Approximate values: calculated results with some random noise added.

Turning to the CoSi2/H-terminated diamond (001) interface (remark: this method failed its lab check), the approximate r2SCAN with HSE06 band edges Schottky barrier Φn amounts to about 4.6 eV.
Entry for the Re/GaAs (110) interface (remark: this method failed a lab check: a barrier's change between two contacts on one III–V crystal; this method failed a lab check: a barrier's change between two nitrides or other such compounds on Si or Ge): approximate r2SCAN with HSE06 band edges Schottky barrier Φn = about 0.64 eV.
For a system consisting of amorphous Y2O3 on 4H-SiC (remark: a learned potential made the glass; this method failed a lab check: barrier for electrons), the approximate r2SCAN with hybrid band edges electron tunneling barrier is -0.43 eV.
The approximate r2SCAN with HSE06 band edges result for the Schottky barrier Φn of La3Sn7 on InAlP2(001) (remark: this method failed its lab check) is 0.13 eV.
Checked the approximate r2SCAN with HSE06 band edges Schottky barrier Φn for the MgPd/GaSb (001) interface (remark: this method failed its lab check) and got about 0.17 eV.
Modelling the VSb2/GaAs (001) interface (remark: this method failed its lab check) with approximate r2SCAN with HSE06 band edges, one finds that the Schottky barrier Φn is 0.9 eV.
For the NbIr/AlGaSb2 (110) interface (remark: this method failed its lab check), the approximate r2SCAN with HSE06 band edges Schottky barrier Φn is about 0.59 eV.
Result for an amorphous Ga0.6Si0.4O1.7/4H-SiC gate stack (remark: a learned potential made the glass; this method failed a lab check: barrier for electrons), approximate r2SCAN with hybrid band edges level, electron tunneling barrier: -0.29 eV.
For monolayer GeS on ZrSiTe (remark: this method failed a lab check: a barrier's change between two contacts, against spectra), we find the approximate r2SCAN+rVV10 with HSE06 band edges Schottky barrier Φn to be about 1.43 eV.
In the case of the VSi2/diamond (110) interface (remark: this method failed its lab check), the Schottky barrier Φn from approximate r2SCAN with HSE06 band edges is about 4.43 eV.
With the approximate r2SCAN with HSE06 band edges functional, the Schottky barrier Φn for the Zn/GaP (110) interface (remark: this method failed a lab check: a barrier's change between two contacts on one III–V crystal; this method failed a lab check: a barrier's change between two nitrides or other such compounds on Si or Ge) works out to 1.0 eV.
The Schottky barrier Φn obtained with approximate r2SCAN+rVV10 with HSE06 band edges for Pm-3m YAg(100) on Pnna GeAsSe(001) (remark: this method failed a lab check: a barrier's change between two metals on one substrate) is 1.56 eV.
With the approximate r2SCAN+rVV10 with HSE06 band edges functional, the Schottky barrier Φn for wurtzite-structured BeO (11−20) covered by Ag (001) works out to 4.43 eV.
In approximate r2SCAN with HSE06 band edges, the Schottky barrier Φn associated with the Fe2B/4H-SiC (0001) interface (remark: this method failed its lab check) is 1.4 eV.
The predicted Schottky barrier Φn for the RuGa/β-Ga2O3 (-201) interface (remark: this method failed its lab check), using approximate r2SCAN with HSE06 band edges, is about 0.7 eV.
For Si3N4 (0001) (α-silicon nitride type) covered by Fe (110), we find the approximate r2SCAN+rVV10 with HSE06 band edges Schottky barrier Φn to be 3.3 eV.
The entry for an Au (111) [Fm-3m] contact to GaP (111)B [F-43m] (remark: this method failed a lab check: a barrier's change between two metals on one substrate) records the approximate r2SCAN+rVV10 with HSE06 band edges Schottky barrier Φn as about 1.31 eV.
For the Ni3B/Cd2SeTe (001) interface (remark: this method failed its lab check), we find the approximate r2SCAN with HSE06 band edges Schottky barrier Φn to be about 0.34 eV.
